Estimates for ideal, clean interfaces

ML-predicted r2SCAN+rVV10 predicts that Zn(0001) on ZrC(001) (rock salt structure) (remark: this method has passed no lab check, and failed one on pairs that react) has a work of separation of 1.8 J/m2.

ML-predicted r2SCAN+rVV10 gives the P2_1/c Co2Al9(001)/Fm-3m PbS(100) interface (remark: this method failed a lab check: work of separation) a work of separation of 1.2 J/m2.

ML-predicted r2SCAN+rVV10 gives the F-43m SiC(110)/Fm-3m LaN(100) interface a work of separation of 1.5 J/m2.

ML-predicted r2SCAN+rVV10 gives the P-6m2 MoC(10-11)/Fm-3m CaF2(111) interface (remark: this method failed a lab check: work of separation) a work of separation of 0.7 J/m2.

ML-predicted r2SCAN+rVV10 gives the P6_3/mmc AuSn(10-10)/Pnma SrZrO3(010) interface (remark: this method failed a lab check: work of separation) a work of separation of 0.8 J/m2.

ML-predicted r2SCAN+rVV10 gives Fm-3m DyH2(111) on P42/mnm IrO2(100) a work of separation of 4.4 J/m2.

ML-predicted r2SCAN+rVV10 gives the Im-3m Cr(110)/C2/c YNbO4(22-1) interface (remark: this method failed a lab check: work of separation) a work of separation of 1.9 J/m2.

ML-predicted r2SCAN+rVV10 predicts that the P6_3/m Ti3Se4(10-10)/Pnma TiSi(001) interface has a work of separation of 1.7 J/m2.

ML-predicted r2SCAN+rVV10 predicts that the P-3m1 La2O2Se(0001)/I4/mmm Sr4As2O(001) interface has a work of separation of 0.7 J/m2.

ML-predicted r2SCAN+rVV10 gives the C2/m CuAl(10-1)/P6_422 TaSi2(0001) interface a work of separation of 3.1 J/m2.

ML-predicted r2SCAN+rVV10 predicts that the Fm-3m BaF2(110)/Fm-3m Cs2TeCl6(110) interface has a work of separation of 0.2 J/m2.

ML-predicted r2SCAN+rVV10 predicts that the I4/mmm VNi3(101)/Fm-3m Co2FeAl(111) interface has a work of separation of 5.5 J/m2.